Output of a DFT surrogate for possibly hypothetical materials:

ML-r²SCAN+rVV10 run on WMoReS6 (Cc) finished: bulk modulus B0 = 61 GPa
ML-r²SCAN+rVV10 run on Rh2PtIr4Fe2 (P31m) finished: bulk modulus B0 = 294 GPa
ML-DFT (r2SCAN) run on Mg5Rh6Zn (Immm) finished: bulk modulus B0 = 137 GPa
ML-DFT (r2SCAN) run on Ta2Zr2Te7PS2 (Cmmm) finished: bulk modulus B0 = 25.8 GPa
ML-DFT (r2SCAN) run on PtAlSr3 (C2/m) finished: bulk modulus B0 = 24.9 GPa
ML-DFT (r2SCAN) run on Nb3Y2Ge4 (P21/c) finished: bulk modulus B0 = 137 GPa
ML-DFT (r2SCAN) run on Mg2Rh2Zn (P4/mbm) finished: bulk modulus B0 = 112 GPa
ML-DFT (r2SCAN) run on Ca2MgBi2 (P42mc) finished: bulk modulus B0 = 33.3 GPa